Properties predicted by machine learning for real and hypothetical materials (not first-principles results):

When Sr2LuReO6 in P21/c is calculated with ML-r2SCAN+U, the compression modulus is 158 GPa.

We ran ML-r²SCAN on Ag5InSn2 in I4/mmm and found that its compression modulus is 78 GPa.